Task: estimate the ML-r2SCAN result for the germanium–zinc anti-site defect pair in zinc orthogermanate (Imma) (charge: 0).
Answer: energy to exchange two nearby atoms 0.63 eV

Q: What does ML-r2SCAN+rVV10 give for the silver–gallium anti-site defect pair in silver gallium diselenide (P-4m2) (charge: 0)?
A: The energy to exchange two nearby atoms is 0.89 eV.

Q: What does ML-r2SCAN give for the zinc–scandium anti-site defect pair in intermetallic Sc3Ni3Zn (Cmcm) (charge: 0)?
A: The energy to exchange two nearby atoms is 1.20 eV.

Q: What does ML-r2SCAN give for the sulfur–lithium anti-site defect pair in Li2MgSnS4 (lithium magnesium tin sulfide) (Pmn2_1) (charge: 0)?
A: The energy to exchange two nearby atoms is 3.84 eV.

Task: estimate the ML-r2SCAN result for the scandium–magnesium anti-site defect pair in intermetallic ScMg (Pm-3m) (charge: 0).
Answer: energy to exchange two nearby atoms 0.81 eV

Q: What does ML-r2SCAN give for the germanium–tin anti-site defect pair in ordered Sn0.5Ge0.5O2 (I4_1md) (charge: 0)?
A: The energy to exchange two nearby atoms is -0.23 eV.

Q: What does ML-r2SCAN give for Cs and Dy on each other's sites in CsDySiS4 (P212121) (charge: 0)?
A: The energy to exchange two nearby atoms is 2.68 eV.

Task: estimate the ML-r2SCAN+rVV10 result for the indium–tellurium anti-site defect pair in In3Te2 (indium telluride) (P-3m1) (charge: 0).
Answer: energy to exchange two nearby atoms 1.19 eV

Q: What does ML-r2SCAN+U+rVV10 give for the molybdenum–vanadium anti-site defect pair in vanadyl molybdate (P4/n) (charge: 0)?
A: The energy to exchange two nearby atoms is 0.22 eV.

Task: estimate the ML-r2SCAN+rVV10 result for P and B on each other's sites in B3As2P (Cmc21) (charge: 0).
Answer: energy to exchange two nearby atoms 2.75 eV

Q: What does ML-r2SCAN give for the zinc–nickel anti-site defect pair in intermetallic La3Ni4Zn7 (C2/m) (charge: 0)?
A: The energy to exchange two nearby atoms is 0.24 eV.

Task: estimate the ML-r2SCAN result for Cu and Zn on each other's sites in Cu2ZnGeO4 (I-42m) (charge: 0).
Answer: energy to exchange two nearby atoms 0.32 eV

Q: What does ML-r2SCAN give for the scandium–selenium anti-site defect pair in Sc7Se (scandium selenide) (Cmcm) (charge: 0)?
A: The energy to exchange two nearby atoms is 2.08 eV.

Task: estimate the ML-r2SCAN result for the tantalum–strontium anti-site defect pair in Sr4Ta2O9 (strontium tantalum oxide) (P6_3/m) (charge: 0).
Answer: energy to exchange two nearby atoms 3.89 eV

Task: estimate the ML-r2SCAN result for the gallium–nickel anti-site defect pair in intermetallic LaSc3Ga4Ni8 (Fm-3m) (charge: 0).
Answer: energy to exchange two nearby atoms 0.65 eV

Task: estimate the ML-r2SCAN result for the calcium–indium anti-site defect pair in Ca3In2Si3S12 (Ia-3d) (charge: 0).
Answer: energy to exchange two nearby atoms 1.23 eV

Task: estimate the ML-r2SCAN result for the scandium–rhodium anti-site defect pair in Ac3Sc2RhO9 (actinium scandium rhodium oxide) (P-3m1) (charge: 0).
Answer: energy to exchange two nearby atoms 0.32 eV

Task: estimate the ML-r2SCAN result for the silver–zinc anti-site defect pair in AgZnF3 (silver zinc fluoride) (R-3) (charge: 0).
Answer: energy to exchange two nearby atoms 1.16 eV

Q: What does ML-r2SCAN give for Hf and Si on each other's sites in HfSi3O8 (P-1) (charge: 0)?
A: The energy to exchange two nearby atoms is 2.56 eV.

Task: estimate the ML-r2SCAN result for Pd and Sn on each other's sites in PdSn (Pnma) (charge: 0).
Answer: energy to exchange two nearby atoms 2.27 eV

Task: estimate the ML-r2SCAN result for the gadolinium–nitrogen anti-site defect pair in Gd3ONSe2 (C2/m) (charge: 0).
Answer: energy to exchange two nearby atoms 8.90 eV

Q: What does ML-r2SCAN give for the carbon–niobium anti-site defect pair in Ti2NbC (titanium niobium carbide) (R-3m) (charge: 0)?
A: The energy to exchange two nearby atoms is 5.32 eV.

Q: What does ML-r2SCAN give for Cl and H on each other's sites in C9H8Cl3NO2 (P-1) (charge: 0)?
A: The energy to exchange two nearby atoms is 2.15 eV.

Q: What does ML-r2SCAN give for the iron–aluminum anti-site defect pair in AlFe3N4 (aluminum iron nitride) (P-43m) (charge: 0)?
A: The energy to exchange two nearby atoms is 0.66 eV.

Task: estimate the ML-r2SCAN result for the calcium–iridium anti-site defect pair in Ca2ZnAg3IrO6 (P3m1) (charge: 0).
Answer: energy to exchange two nearby atoms 1.18 eV

Task: estimate the ML-r2SCAN result for the cobalt–tantalum anti-site defect pair in intermetallic TaCo3 (P-6m2) (charge: 0).
Answer: energy to exchange two nearby atoms 0.37 eV

Task: estimate the ML-r2SCAN result for the silver–indium anti-site defect pair in intermetallic Zr2Ag2In (P4_2/mnm) (charge: 0).
Answer: energy to exchange two nearby atoms 0.70 eV

Task: estimate the ML-r2SCAN result for B and Sc on each other's sites in BSc2S4 (C2/m) (charge: 0).
Answer: energy to exchange two nearby atoms 3.02 eV

Task: estimate the ML-r2SCAN+U result for the strontium–vanadium anti-site defect pair in SrV3O7 (strontium vanadium oxide) (Pnma) (charge: 0).
Answer: energy to exchange two nearby atoms 2.51 eV

Task: estimate the ML-r2SCAN result for the tin–zirconium anti-site defect pair in SnZrO3 (tin zirconium oxide) (Pbam) (charge: 0).
Answer: energy to exchange two nearby atoms 2.19 eV

Task: estimate the ML-r2SCAN+rVV10 result for the indium–selenium anti-site defect pair in indium(II) selenide (R3m) (charge: 0).
Answer: energy to exchange two nearby atoms 4.17 eV

Task: estimate the ML-r2SCAN result for the calcium–bismuth anti-site defect pair in CaBi2SiO6 (Cc) (charge: 0).
Answer: energy to exchange two nearby atoms 0.49 eV